Estimates, from a fitted model

Columns: ML-estimated coefficient of thermal conductivity [W/(m K)]; ML-estimated melting temperature T_m [kelvin]
Sr3Ga2P4 2.2 1547
CsPd2Br5 0.8 696
I2S2O13 3.8 532
Cs2SiTe2S 0.55 891
BaPdF6 1.4 905
Ca5Sb2.85As0.15O12F 1.9 1988
Zr0.53Ti0.47CoSb 12 1750
Ca3Fe2O6 4.7 1791
TmMg2Sn 31 1369
Sc0.336Hf0.784Ir0.98Sb0.9 5.8 2156
CdSnAsP 4.5 984
NaGd(MoO4)2 2.7 1334
ZnGe2 24 647
YbMg2Cl2 4.1 1189
BaF1.9Cl0.1 3.6 1523
InGdTe3 0.77 1172
Tc2Ag3Bi3S3Cl14 0.41 703
Ba5Al2Sb6 0.9 1395
La0.005Ba1.995Nb2O7 1.2 1744
Mn0.1Zn0.9Se 4.6 1543
WN0.931O0.049 25 2420
RbCaBiS3 0.78 1226
tetragonal SrLa2PtO5 (space group P4/mbm) 1.9 2316
Ca3Cs3F17Zr2 1.3 1201
Zr0.97Cu0.03PdSn 6.4 1704
SbO 3.5 1057
CaMgHfO4 3.3 2316
LuSbS2O 2.0 1360
monoclinic Ge0.95Si0.05O2 (space group C2/c) 10 1352
RbBa2AlS4 1.0 1612
Be6TeS5 23 2071
HfTl6Se5 0.37 996